At the ML-r2SCAN level, the nickel monoaluminide/cadmium selenide (0001) interface shows an interface energy of 1.1 J/m².